* Cr15CoC8 (C2/m): ML-r2SCAN density ρ 6.44 g/cm^3
* Ca1 Ge1 Mg1 O4 (P-1, No. 2): ML-HSE06 density ρ 3.81 g/cm^3
* Cu2 Mg1 Pd1 S4 (P-42m, No. 111): ML-HSE06 density ρ 4.15 g/cm^3
* C1 F2 N2 Ra2 (P-3m1, No. 164): ML-HSE06 density ρ 5.79 g/cm^3
* CsTh2As3 (P-3m1): ML-rev-vdW-DF2 density ρ 6.95 g/cm^3
* Gd2 Ge4 Sc3 (Pnma, No. 62): ML-r2SCAN density ρ 6.30 g/cm^3
* S1 Sn15 Ti48 (P1, No. 1): ML-r2SCAN density ρ 5.87 g/cm^3
* SbPd6Zn12 (R-3m): ML-r2SCAN density ρ 8.73 g/cm^3